ML WSe2 with an a-Al0.5Zr0.5O1.5N0.17 overlayer / ML-r2SCAN with hybrid band edges (remark: a learned potential made the glass; this method failed a lab check) / electron barrier: 1.18 eV
V5Fe6Te20Mo4 [#69] / ML-r²SCAN / estimated band gap: 0.00 eV
Co2Ni13 [#191], (30-31) surface / ML-RPBE / adsorption energy of N by RPBE: -0.04 eV
InSb with an a-Si0.7Ga0.3O1.85 overlayer / ML-r2SCAN with hybrid band edges (remark: a learned potential made the glass; this method failed a lab check) / electron barrier: 3.61 eV
CaMg9Ru3Pt3Au5 [#146] / ML-r²SCAN / estimated band gap: 0.00 eV
Ga4Te3S [R3m] / ML-r2SCAN+rVV10 / static dielectric constant: 10.4
LaZn2SiSb [#129] / ML-HSE06 / estimated band gap: 0.00 eV
Sr5Ga4TeO14 [P4/mnc] / ML-HSE06 / electronic permittivity: 3.68
Sn in Ru at 550 K / ML-r²SCAN / free energy of segregation to grain boundaries: -0.70 eV
HoN(100)/V2O5(001) / ML-r2SCAN+rVV10 (remark: this method failed a lab check) / work of separation: 1.17 J/m²
CsNa2Li4B7O14 [#62] / ML-r2SCAN, quasi-harmonic to first order / mean linear thermal expansion at 300 K by r2SCAN: 15.8 10⁻⁶/K
La4TeSeO4 [C2/m] / ML-r²SCAN / mean electron effective mass: 1.04 m_e
NiAl(110) on TiSi2(001) (C49 structure) / ML-r2SCAN+rVV10 (remark: this method failed a lab check) / work of separation: 2.94 J/m²
amorphous As35Ga28S37 / ML-r2SCAN+D3 (remark: a learned potential made the glass) / formation energy: -0.37 eV/atom
Ni3PdPt9 [#139] / ML-r²SCAN / formation energy: -0.09 eV/atom
InAs0.625P0.375/AlAs0.875Sb0.125 on In0.125Ga0.875Sb(001) / ML-HSE06+SOC (remark: this method failed a lab check) / electron barrier from the first layer into the second: 0.65 eV
Ba2SrWO6 [#148], (11-20) surface / ML-r²SCAN / surface energy: 0.90 J/m2
CaZnTeSe [Cm], (20-1) surface, from the bulk band edges / ML-r2SCAN+rVV10 / ionization energy: 5.30 eV
Ta [#229], Nb as a dilute alloying solute / ML-r²SCAN / heat of solution from its element: 0.06 eV
CrIr2SnS4 [#2] / ML-HSE06 / estimated band gap: 0.31 eV
amorphous As31S13Se17Te39 / ML-r2SCAN+rVV10 (remark: a learned potential made the glass) / formation energy: 0.05 eV/atom
Ge(111) contacted by PtSn4 / ML-r2SCAN with HSE06 band edges (remark: this method failed a lab check) / electron barrier: 0.69 eV
CoSiF6 [#148] / ML-r2SCAN+U and HSE06 / static dielectric constant: 4.77
SrMn(SeO3)2 [#14], (011) surface, from the bulk band edges / ML-r2SCAN+U / ionization energy: 5.70 eV
Ta2N(10-10)/TlAlF4(001) / ML-r2SCAN+rVV10 (remark: this method failed a lab check) / work of separation: 0.92 J/m²
Tl3Zn2I7 [#12] / ML-r2SCAN+rVV10 / hole mass: 1.32 m_e
Cu3TaSe3S [#160], V_Cu, at the chemical potential limit most favorable to the defect / ML-r2SCAN with HSE06 band edges (remark: further charges may be stable) / formation energy with Fermi level in mid gap: -0.01 eV
Zr3OsO [#63] / ML-r²SCAN / shear modulus: 81 GPa
amorphous Te42Zr41Cr17 oxide / ML-r2SCAN+rVV10 (remark: a learned potential made the glass) / Young's modulus: 68 GPa
Zr3Sc2Ge3As4Rh11 [Pm-3m] / ML-r²SCAN / plasma frequency: 3.24 eV
amorphous Mo31Ge29Zr27Y13 oxide / ML-r2SCAN+rVV10 (remark: a learned potential made the glass) / density: 4.94 g/cm³
TlMoHBr6 [Pbam] / ML-r²SCAN / shear modulus: 5.3 GPa